Machine-learning estimates, not calculations

## TbMg(100) (Pm$\bar{3}$m)/MgI$_2$(01$\bar{1}$1) (P$\bar{3}$m1) stack
ML-predicted r2SCAN+rVV10 results
remark: this method failed a lab check: work of separation
work of separation W$_{sep}$: 1.05 J m-2

## K3AuO(100)/BaSnF6(10-10) junction
ML-predicted r2SCAN+rVV10 results
work of separation W$_{sep}$: 0.48 J m-2

## Zr(10$\bar{1}$0) (P6$_3$/mmc)/CdP$_2$(110) (Pna2$_1$) stack
ML-predicted r2SCAN+rVV10 results
remark: this method failed a lab check: work of separation
work of separation W$_{sep}$: 2.77 J m-2

## MgSb$_2$O$_6$(001) (P4$_2$/mnm)/InGaSb$_2$(100) (P$\bar{4}$m2) [zincblende (110)] stack
ML-predicted r2SCAN+rVV10 results
work of separation W$_{sep}$: 1.39 J m-2

## HfO$_2$(10$\bar{1}$) (P2$_1$/c)/NaErS$_2$(0001) (R$\bar{3}$m) stack
ML-predicted r2SCAN+rVV10 results
work of separation W$_{sep}$: 0.69 J m-2

## I4/mmm WSi2(110) on P63/mcm Ta5N6(0001)
ML-predicted r2SCAN+rVV10 results
work of separation W$_{sep}$: 2.92 J m-2

## BaNbO$_3$(100) (Pm$\bar{3}$m)/SrTiO$_3$(100) (Pm$\bar{3}$m) stack
ML-predicted r2SCAN+rVV10 results
remark: this method failed a lab check: work of separation
work of separation W$_{sep}$: 2.96 J m-2

## TbZn(100) (Pm$\bar{3}$m)/HfSe$_3$(001) (P2$_1$/m) stack
ML-predicted r2SCAN+rVV10 results
remark: this method failed a lab check: work of separation
work of separation W$_{sep}$: 2.76 J m-2

## FeNi$_3$(110) (Pm$\bar{3}$m)/Mo$_3$Ge(110) (Pm$\bar{3}$n) stack
ML-predicted r2SCAN+rVV10 results
work of separation W$_{sep}$: 4.81 J m-2

## Ag$_3$Sn(001) (Pmmn)/VB(010) (Cmcm) stack
ML-predicted r2SCAN+rVV10 results
work of separation W$_{sep}$: 3.03 J m-2

## I4/m Ti5Te4(110) on P63/mmc Er(0001)
ML-predicted r2SCAN+rVV10 results
work of separation W$_{sep}$: 1.84 J m-2

## CoAl(100) (Pm$\bar{3}$m)/SrPd$_5$(0001) (P6/mmm) stack
ML-predicted r2SCAN+rVV10 results
work of separation W$_{sep}$: 4.98 J m-2

## Na(110) on Al$_2$SiO$_5$(001) (andalusite type)
ML-predicted r2SCAN+rVV10 results
remark: this method failed a lab check: a work of adhesion's change between two substrates
work of separation W$_{sep}$: 0.94 J m-2

## Nb$_3$B$_4$(001) (Immm)/Ni$_2$B(101) (I4/mcm) stack
ML-predicted r2SCAN+rVV10 results
work of separation W$_{sep}$: 5.09 J m-2

## CrSb(10$\bar{1}$0) (P6$_3$/mmc)/Cr$_2$AlC(10$\bar{1}$0) (P6$_3$/mmc) stack
ML-predicted r2SCAN+rVV10 results
work of separation W$_{sep}$: 1.32 J m-2

## RuAl(110) on ZrSiO$_4$(100) (zircon type)
ML-predicted r2SCAN+rVV10 results
remark: this method failed a lab check: a work of adhesion's change between two substrates
work of separation W$_{sep}$: 1.08 J m-2